A fitted model's guesses for materials that may not exist (not simulated directly).

Calculations on crystalline HfTaC2 on amorphous Al2O3 with 2 O/nm² between them with ML-r2SCAN meta-GGA (remark: a learned potential made the glass) yield an unrelaxed Wad of 3.27 J/m².
With ML-r2SCAN meta-GGA, we obtain for the AgBa/a-Al2O3 interface (remark: a learned potential made the glass) an unrelaxed Wad of 1.89 J/m².
With ML-r2SCAN meta-GGA, we obtain for the crystalline NbW/a-Al2O3 interface, with 7 O/nm² at the interface (remark: a learned potential made the glass) an unrelaxed Wad of 1.92 J/m².
With ML-r2SCAN meta-GGA, we obtain for the crystalline NbScN2/a-ZrO2 interface, with 2 O/nm² at the interface (remark: a learned potential made the glass) an unrelaxed Wad of 4.06 J/m².
With ML-r2SCAN meta-GGA, we obtain for the Pd3Ni/a-ZrO2 interface (remark: a learned potential made the glass) an unrelaxed Wad of 1.44 J/m².
Calculations on the crystalline Nb3Mg/a-Al2O3 interface with ML-r2SCAN meta-GGA (remark: a learned potential made the glass) yield an unrelaxed Wad of 2.81 J/m².
With ML-r2SCAN meta-GGA, we obtain for the AlOs/a-Al2O3 interface (remark: a learned potential made the glass) an unrelaxed Wad of 2.03 J/m².
Calculations on the Os3Bi/a-HfO2 interface with ML-r2SCAN meta-GGA (remark: a learned potential made the glass) yield an unrelaxed Wad of 0.21 J/m².